amorphous N43Ge29Ga28 oxide by ML-r²SCAN+rVV10 (remark: a learned potential made the glass) -> mass per unit volume 3.84 g/cm3
amorphous Si54Na27Sr11Y8 oxide by ML-r²SCAN+rVV10 (remark: a learned potential made the glass) -> mass per unit volume 2.93 g/cm3
amorphous Sb75Ti25 oxynitride with 33% N by ML-r²SCAN+rVV10 (remark: a learned potential made the glass) -> mass per unit volume 5.54 g/cm3
amorphous germanium-arsenic-tellurium-selenium (15 at.% Ge, 19 at.% As, 60 at.% Te and 6 at.% Se) by ML-r²SCAN+rVV10 (remark: a learned potential made the glass) -> mass per unit volume 5.28 g/cm3
a-Hf13.3Zr11.9Al9.8O65 by ML-r²SCAN+rVV10 (remark: a learned potential made the glass) -> mass per unit volume 6.63 g/cm3
amorphous As11Ge17Se72 by ML-r²SCAN+rVV10 (remark: a learned potential made the glass) -> mass per unit volume 4.20 g/cm3
amorphous La54Al30Ta16 oxide by ML-r²SCAN+rVV10 (remark: a learned potential made the glass) -> mass per unit volume 5.96 g/cm3
a-Sn26.3Zn3.5Ga3.2Te2.1O65 by ML-r²SCAN+rVV10 (remark: a learned potential made the glass) -> mass per unit volume 6.35 g/cm3
a-La15.4Ge9.3Ta9.6O65.7 by ML-r²SCAN+rVV10 (remark: a learned potential made the glass) -> mass per unit volume 6.38 g/cm3
barium-silicon-antimony amorphous alloy (81 at.% Ba, 11 at.% Si and 8 at.% Sb) by ML-r²SCAN+rVV10 (remark: a learned potential made the glass) -> mass per unit volume 4.53 g/cm3
amorphous Se67Si33 oxide by ML-r²SCAN+rVV10 (remark: a learned potential made the glass) -> mass per unit volume 3.64 g/cm3
a-Al21.8Ba10.5Si7.9La3.5O40.6N15.8 by ML-r²SCAN+rVV10 (remark: a learned potential made the glass) -> mass per unit volume 4.09 g/cm3
a-Si24.7Ge3.8Ti3.1Ca2.7O65.8 by ML-r²SCAN+rVV10 (remark: a learned potential made the glass) -> mass per unit volume 2.56 g/cm3
amorphous tungsten-boron-nitrogen (67 at.% W, 28 at.% B and 5 at.% N) by ML-DFT-r2SCAN (remark: a learned potential made the glass) -> mass per unit volume 16.32 g/cm3
amorphous Al74Si26 oxynitride with 30% N by ML-r²SCAN+rVV10 (remark: a learned potential made the glass) -> mass per unit volume 3.03 g/cm3
a-Si17.1Nb14O69 by ML-r²SCAN+rVV10 (remark: a learned potential made the glass) -> mass per unit volume 3.09 g/cm3
a-Hf15.7Ti10.3Ge4.3Zr3O66.7 by ML-r²SCAN+rVV10 (remark: a learned potential made the glass) -> mass per unit volume 6.80 g/cm3
amorphous Al74Zr19Hf7 oxide by ML-r²SCAN+rVV10 (remark: a learned potential made the glass) -> mass per unit volume 4.28 g/cm3
a-Al21.8Si11.7Na6.9O59.6 by ML-r²SCAN+rVV10 (remark: a learned potential made the glass) -> mass per unit volume 2.63 g/cm3
a-Si26.7Ca17Al2.3O14.6N39.4 by ML-r²SCAN+rVV10 (remark: a learned potential made the glass) -> mass per unit volume 2.96 g/cm3
a-Hf13.4W12.5Bi3.9O70.2 by ML-r²SCAN+rVV10 (remark: a learned potential made the glass) -> mass per unit volume 7.25 g/cm3
a-Nb16Ta11.2Zn2.4O70.4 by ML-r²SCAN+rVV10 (remark: a learned potential made the glass) -> mass per unit volume 5.52 g/cm3
amorphous Fe71Ni11P18 by ML-DFT-r2SCAN (remark: a learned potential made the glass) -> mass per unit volume 7.31 g/cm3
amorphous Al94Ta6 oxide by ML-r²SCAN+rVV10 (remark: a learned potential made the glass) -> mass per unit volume 3.66 g/cm3